Neural-network predictions for known or invented materials

## lithium erbium scandium telluride Li$_{4}$Er$_{3}$ScTe$_{8}$ (P$\bar{3}$m1)
ML-r²SCAN+rVV10 results
ΔE$_{f}$: -1.48 eV/atom

## rhodium fluoride RhF$_{3}$ (R$\bar{3}$c), hydrogen interstitial defect (H$_{\mathrm{i}}$)
ML-HSE06 results
remark: further charges may be stable
E(0/−) - E$_{VBM}$: 2.81 eV

## gallium scandium lanthanum nitride Ga$_{7}$Sc$_{4}$LaN$_{12}$ (Pm)
ML-r²SCANh results
ΔE$_{f}$: -1.12 eV/atom

## Sn$_{3}$SrBa$_{4}$H$_{12}$I$_{4}$ (Cmc2$_{1}$)
ML-r²SCAN results
conduction-band effective mass: 0.71 m_e

## C$_{12}$H$_{8}$INO$_{2}$ (P$\bar{1}$)
ML-HSE06 results
electronic dielectric constant: 3.25

## (01$\bar{1}$5) Na$_{2}$MgC$_{2}$O$_{6}$ surface (R$\bar{3}$), from the bulk band edges
ML-r²SCAN results
ionization potential (IP): 6.32 eV

## gallium sulfide Ga$_{2}$S$_{3}$ (C2/m), (20$\bar{1}$) slab, from the bulk band edges
ML-r²SCAN+rVV10 results
ionization potential (IP): 6.34 eV

## Th2Ir2O7 (Fd-3m)
ML-r²SCAN+U results
shear modulus μ: 80 GPa

## YSc2AgN(110) slab (P2)
ML-r²SCAN results
work function: 2.94 eV

## In$_{2}$Pd$_{4}$Co$_{2}$Mg$_{2}$Sc$_{3}$Sb$_{3}$ (I$\bar{4}$m2)
ML-r²SCAN+rVV10 results
shear modulus μ: 52 GPa

## titanium vanadium zinc oxide Ti$_{3}$V$_{2}$Zn$_{6}$O$_{5}$ (P3)
ML-r²SCAN results
estimated E$_{gap}$: 0.00 eV

## amorphous Ta98Lu2 oxide
ML-r²SCAN+rVV10 results
remark: a learned potential made the glass
modulus of elasticity in tension: 92 GPa

## ordered MgSnAs$_{1.5}$P$_{0.5}$ (C2), gallium dopant on a tin site (GaSn), growth conditions giving the lowest defect formation energy
ML-r²SCAN+rVV10 with HSE06 band edges results
remark: further charges may be stable
formation energy with the Fermi level at midgap: 0.70 eV

## β-YSF(0001) contacted by orthorhombic ScGe(001)
ML-r²SCAN+rVV10 with HSE06 band edges results
remark: this method failed a lab check
Schottky barrier height for electrons: 0.36 eV

## Cd2OSe (I-42d), interstitial Au
ML-r²SCAN with HSE06 band edges results
remark: further charges may be stable
E(+/0) - E$_{VBM}$: 0.79 eV

## (10$\bar{1}$1) Ba$_{9}$B$_{3}$SbAs$_{2}$O$_{9}$ surface (P6$_{3}$/mmc), from the bulk band edges
ML-r²SCAN results
ionization potential (IP): 2.63 eV